# Neural-network predictions for real and hypothetical materials (not calculations)

[ML-r²SCAN+rVV10 with HSE06 band edges] Sb(0001) on La-ended La2SiO5(010) (X1 oxyorthosilicate structure): n-type Schottky barrier = 3.06 eV
[ML-r²SCAN] CoVGe₂ (P2₁), (102) surface plane: γ_surf = 1.32 J/m^2
[ML-r²SCAN] Ta2Cu3Ag3 (P4mm), neutral Cu vacancy, Cu-rich: E_f = 1.03 eV
[ML-r²SCAN+rVV10] Mo₁₂H₁₈F₁₂FeN₆Sb₂ (P1̄): enthalpy of formation = -1.02 eV per atom